Approximate values from a learned model for known or invented materials (not calculations).

formula  space group  system  theory  remark  result
PbZnCr(PO4)2  P-1  -  ML-r²SCAN+U  -  valence-band hole effective mass 23.5 mₑ
Y2VPtO6  P2_1/c  (001) surface plane, from the bulk band edges  ML-HSE06  -  VBM depth below vacuum 4.48 eV
K0.5Ag0.5Nb0.75Sb0.25O3/AgNbO3 heterojunction, (001) orientation, at the in-plane lattice constant of YAl0.5Lu0.5O3  -  -  an ML model of a dielectric-dependent hybrid + spin-orbit coupling  this method failed a lab check  valence-band offset (K0.5Ag0.5Nb0.75Sb0.25O3 minus AgNbO3) -0.68 eV
Ti5Si3 on β-Ga2O3(-201)  -  -  ML-r²SCAN with HSE06 band edges  this method failed a lab check  electron injection barrier -0.23 eV
Bi7Mo  P4/mmm  (100) surface  ML-r2SCAN  -  WF 3.99 eV
cubic ScPt(110)/hexagonal CdS(11-20) Schottky contact  -  -  ML-r²SCAN+rVV10 with HSE06 band edges  this method failed a lab check  electron injection barrier -0.03 eV
1L-GaSe in contact with NiAl(110)  -  -  ML-r²SCAN+rVV10 with HSE06 band edges  this method failed a lab check  electron injection barrier 1.03 eV
Zr3CoAl3Ge2  P-62m  (11-20) surface plane  ML-r2SCAN  -  WF 3.95 eV
CaY3Zn12Ga2Pd9  Immm  -  ML-r2SCAN  -  ωp 3.95 eV
Hf4Ni4GaGe2Sb  I-42m  -  ML-r2SCAN  -  electron band mass 0.65 mₑ
amorphous Ge0.28Si0.13As0.08Se0.51  -  -  an ML model of a learned potential  -  mass density 4.10 g/cm3
La2Si7C5N4F2  Cmc2_1  neutral silicon monovacancy, Si-rich regime  ML-r2SCAN  -  ΔEf 6.20 eV
BiCr6O8(PO4)  F-43m  -  ML-r²SCAN+U  -  predicted band gap 0.74 eV
La3Zr  Pnma  (011) surface plane  ML-r2SCAN  -  surface energy σ 0.84 J m⁻²
brownmillerite Sr2ScGaO5  -  strontium-site lithium  ML-DD-RSH-CAM  further charges may be stable  acceptor level (0/−1) above Ev 1.61 eV
C11H13NO2  C2  -  ML-r²SCAN+rVV10  -  predicted band gap 3.67 eV